Surrogate-model predictions

Compound	Method	Remark	Result
Cu3TaS4(100) with a LuRh2(100) overlayer	ML-estimated r2SCAN+rVV10	this method failed a lab check: work of separation	work of separation (WoS) 2.1 J/m^2
Pm-3m LaMg(100) on Fd-3m HfMo2(111)	ML-estimated r2SCAN+rVV10	-	work of separation (WoS) 3 J/m^2
VFeSb(110) with a CsICl2(12-32) overlayer	ML-estimated r2SCAN+rVV10	-	work of separation (WoS) 1.6 J/m^2
Al(001) on a C-terminated WC(0001) substrate	ML-estimated r2SCAN+rVV10	this method has passed no lab check, and failed one on pairs that react	interfacial cleavage energy 5.7 J/m^2